- film of CoRe on SiO₂: ML-DFT (r2SCAN) (remark: a learned potential made the glass) unrelaxed Wad 1.08 J m⁻²
- triclinic CeGe₇O₁₆ in P1̄, no. 2: ML-DFT (r2SCAN) static dielectric constant κ 14.9
- film of crystalline OsW on HfSiO₄: ML-DFT (r2SCAN) (remark: a learned potential made the glass) unrelaxed Wad 1.72 J m⁻²
- SnGeS3 in Pnma, S vacancy, in the growth that favours it most: ML-r2SCAN with HSE06 band edges (remark: further charges may be stable) midgap formation energy 0.96 eV
- β-Al1.25In0.5Ga0.25O3/β-AlInO3 on β-Al0.5In0.25Ga1.25O3(010): an ML model of a dielectric-dependent hybrid with spin–orbit coupling (remark: this method failed a lab check) electron barrier from β-Al₁.₂₅In₀.₅Ga₀.₂₅O₃ into β-AlInO₃ -0.36 eV
- orthorhombic Cu₃Mn₄Mg₁₄In₄Sn₁₄ in Cmmm, no. 65: ML-DFT (r2SCAN) bulk modulus B0 55 GPa
- tetragonal LaZnP₂Pd in I4mm, no. 107: ML-DFT (r2SCAN) bulk modulus B0 101 GPa
- β-Ga₂O₃/β-In₀.₅Al₁.₅O₃ heterojunction, pseudomorphic on β-AlIn₀.₅Ga₀.₅O₃(010): an ML model of a dielectric-dependent hybrid with spin–orbit coupling (remark: this method failed a lab check) hole barrier from β-Ga₂O₃ into β-Al₁.₅In₀.₅O₃ 0.27 eV
- triclinic BaY₂Zn₄Te₅S₃ in P1̄, no. 2: ML-r2SCAN, with PBEsol+U's ε∞ static dielectric constant κ 14.9
- monoclinic LaNiPuS₆ in C2, no. 5: ML-r2SCAN+U (remark: without LO-TO splitting) highest phonon wavenumber at q = 0 (without LO–TO splitting) 414 cm^-1
- monoclinic Si₂Se₃S in C2, no. 5, neutral Se vacancy (VSe), Se-rich: ML-r2SCAN+rVV10 formation energy 2.22 eV
- hexagonal Sr₂Mn₂Sb₂O in P6₃/mmc, no. 194: ML-r2SCAN+rVV10 and PBEsol+U ε∞ 10.0
- I41/a BaMoO4(101) on F-43m SiC(100), fit 2: ML-r2SCAN+rVV10 (remark: this method failed a lab check) W_sep 1.66 J m⁻²
- CaInCoSe4 in Cmcm, (130) surface, from the bulk band edges: ML-hybrid DFT (HSE06) IP 5.80 eV
- tetragonal YTeSe in P4/nmm, no. 129: ML-r2SCAN+rVV10 bulk modulus B0 69 GPa
- triclinic Cs₁₈Ti₄O₁₇ in P1̄, no. 2: ML-DFT (r2SCAN) bulk modulus B0 23.5 GPa
- cubic MgBi₂S₄ in Fd3̄m, no. 227: ML-r2SCAN, quasi-harmonic to first order direction-averaged linear expansion coefficient αL(300 K) computed with the r2SCAN functional 9.8 ppm/K
- BaCaCu4O8 in Cmmm: ML-DFT (r2SCAN) (remark: without LO-TO splitting) highest phonon wavenumber at q = 0 (without LO–TO splitting) 699 cm^-1
- triclinic C₉H₁₂O₈Zn in P1̄, no. 2: ML-r2SCAN+rVV10 formation enthalpy -0.68 eV atom⁻¹
- In₀.₈₇₅Al₀.₁₂₅P₀.₃₁₂₅Sb₀.₆₈₇₅/Ga₀.₈₇₅Al₀.₁₂₅Sb heterojunction, pseudomorphic on In₀.₂₅Al₀.₇₅Sb(001): ML-HSE06 with spin–orbit coupling (remark: this method failed a lab check) electron barrier from In₀.₈₇₅Al₀.₁₂₅P₀.₃₁₂₅Sb₀.₆₈₇₅ into Al₀.₁₂₅Ga₀.₈₇₅Sb 0.23 eV
- rhombohedral YGaTe₃ in R3m, no. 160, neutral Ga vacancy (VGa), Ga-rich: ML-r2SCAN+rVV10 formation energy 2.22 eV
- Ge₄As₂Te₇ (0001) [R3̄m] with a C (110) [Fd3̄m] overlayer: ML-r2SCAN+rVV10 with HSE06 band edges hole barrier from C into Ge₄As₂Te₇ -1.54 eV
- monoclinic Al₂TeO₆ in Pc, no. 7, (010)-oriented surface, from the bulk band edges: ML-hybrid DFT (HSE06) IP 9.55 eV
- rhodium, As in dilute solid solution: ML-DFT (r2SCAN) solution energy E_sol (elemental solute reference) -0.21 eV
- monoclinic TaSbWO₈ in C2/m, no. 12, neutral O vacancy (VO), O-rich: ML-DFT (r2SCAN) formation energy 2.84 eV
- SrGa₄ (103) [I4/mmm] deposited on CuBr (110) [F4̄3m]: ML-r2SCAN+rVV10 with HSE06 band edges (remark: this method failed a lab check) Schottky barrier Φn 0.97 eV
- Bi₁₂GeO₂₀ (100) [I23] with a K₂PtCl₄ (201) [P4/mmm] overlayer: ML-r2SCAN+rVV10 with HSE06 band edges hole barrier from K₂PtCl₄ into Bi₁₂GeO₂₀ -0.02 eV
- hexagonal potassium nonachloroditungstate(III) in P6₃/mmc, no. 194: ML-r2SCAN+U+rVV10 mh 3.7 m_e
- monoclinic Hf₂ZnCuPd₃ in C2/m, no. 12: ML-DFT (r2SCAN) bulk modulus B0 163 GPa
- RbGeSbSe3 in P21/m, Sr on Rb's site: ML-hybrid DFT (HSE06) (remark: further charges may be stable) E(+/0) - E_VBM 1.20 eV
- CsZr2N3 in P-6m2: ML-r2SCAN+rVV10 bulk modulus B0 143 GPa
- CuAg4 in I4/m: ML-DFT (r2SCAN) electron-phonon resistivity at 300 K 2.25 μΩ cm